Learned estimates of DFT results (not simulated directly):

Q: What does ML-r²SCAN + spin-orbit coupling give for InTlI3 (P-1, no. 2)?
A: The valence-band spin splitting Δ_v is 0.0 meV.

Q: What does ML-DFT (r2SCAN) give for Sn6V6Sc (P6/mmm, no. 191)?
A: The interband ε_2 at 2 eV is 16.

Task: estimate the ML-r²SCAN+U and HSE06 result for CoMnV2O7 (P1).
Answer: k²_max (thickness-shear mode) 3 %

Q: What does ML-DFT (r2SCAN) give for NbV4Th (F-43m, no. 216)?
A: The B/G is 6.1.

Task: estimate the ML-DFT (r2SCAN) result for GaPdV (P-62m, no. 189).
Answer: lowest plasma frequency ω_p 1.9 eV

Task: estimate the ML-DFT (r2SCAN) result for AuYGe2 (Cmcm, no. 63).
Answer: ε_2 at 633 nm 22

Task: estimate the ML-r²SCAN+rVV10 with HSE06 band edges result for hexagonal C(0001) on top of SrS(100) (remark: this method failed a lab check).
Answer: E_F − E_v at the interface 0.7 eV

Q: What does ML-r²SCAN+rVV10 give for the neutral point defect Va_Se in ZnHg2Se3 (Cc, no. 9) (Se-rich conditions)?
A: The change in net magnetisation is 0.0 μB.